Properties predicted by machine learning for possibly hypothetical materials:

Y2RhGeSi [C2/m] was studied in ML-r²SCAN, where its ε2^inter(0.5 eV) equals 36.

SrAc2Sn6 [#191] was studied in ML-r²SCAN, where its ε2^inter(0.5 eV) equals 62.

Within ML-r²SCAN, CoSnGe [#129] is found to have an ε2^inter(0.5 eV) of 37.

Within ML-r²SCAN, HfRh9Sn2 [#123] is found to have an ε2^inter(0.5 eV) of 77.

Mn2ZnC [R3m] was studied in ML-r²SCAN, where its ε2^inter(0.5 eV) equals 47.

Within ML-r²SCAN, TaCoFe2 [#174] is found to have an ε2^inter(0.5 eV) of 60.

TaPdTe5 [#63] was studied in ML-r2SCAN+rVV10, where its ε2^inter(0.5 eV) equals 33.

ScPdMg [#107] was studied in ML-r²SCAN, where its ε2^inter(0.5 eV) equals 32.

Within ML-r²SCAN, Ag2ScZr2Si6 [#162] is found to have an ε2^inter(0.5 eV) of 44.

Within ML-r²SCAN, Ga3Ni2Ag [P-3m1] is found to have an ε2^inter(0.5 eV) of 38.

CaAgAu2Zn2 [P-3m1] was studied in ML-r²SCAN, where its ε2^inter(0.5 eV) equals 61.

Within ML-r²SCAN, Cu2YCd2 [#127] is found to have an ε2^inter(0.5 eV) of 71.

Ba2IrBi2 [#12] was studied in ML-r²SCAN, where its ε2^inter(0.5 eV) equals 26.

Sc3AsO2 [#12] was studied in ML-r²SCAN, where its ε2^inter(0.5 eV) equals 36.

YPd2SbP [#139] was studied in ML-r²SCAN, where its ε2^inter(0.5 eV) equals 48.

Y3Pd3Ga8 [#71] was studied in ML-r²SCAN, where its ε2^inter(0.5 eV) equals 43.